All values below are estimates from a machine-learned model of what the named method would give, not calculations or measurements. Some random noise has been added.

If estimated HSE06 is used for a single Zn atom replacing B as a nearest neighbour of the N monovacancy in BN (F-43m) (remark: all defects neutral), the resulting pairwise binding energy is 6.2 eV.
For a pair of adjacent defects in θ-Al2O3 comprising Br on the O sublattice and the Hf_Al substitutional defect, the pair binding strength (energy by which the neutral pair lies below its separate neutral constituents) expected from estimated HSE06 is about 0.27 eV.
Estimated HSE06 predicts the pair binding strength (energy by which the neutral pair lies below its separate neutral constituents) for the 1NN complex of a single Hf interstitial with H at an interstitial site in cuprite Cu2O to be 1.7 eV.
System: O substituting for S immediately neighbouring F occupying one S site in MoS2 (P63/mmc) (remark: all defects neutral); functional: estimated HSE06; binding energy: about 0.57 eV.
For a system consisting of a defect pair in MgO (Fm-3m) with a single S atom replacing O next to the N-on-O substitution (remark: all defects neutral), the estimated HSE06 defect-defect binding energy is 0.14 eV.
Turning to the first-neighbour pair formed by Be at a site normally held by Sr and the O monovacancy in SrTiO3 (I4/mcm), the estimated HSE06 neutral binding energy (referenced to the two isolated neutral defects, positive if pairing is favoured) amounts to 0.59 eV.
Estimated defect-pair binding energy for the O vacancy directly beside the Fe-on-Al substitution in α-Al2O3 (remark: all defects neutral) (estimated HSE06): 1.2 eV.
